Calculated results with some random noise added

With approximate HSE, we obtain for S on O's site next to interstitial F in monoclinic HfO2 (P21/c) (remark: S_O–F_i(+5) can rearrange into a lower defect; the host may rearrange around S_O–F_i(+5); S_O–F_i(+5) may not be converged; S_O–F_i(+3) can rearrange into a lower defect; S_O–F_i can rearrange into a lower defect; the host may rearrange around S_O–F_i(+3)) a (5+/3+) defect level above the top of the valence band of 1.38 eV.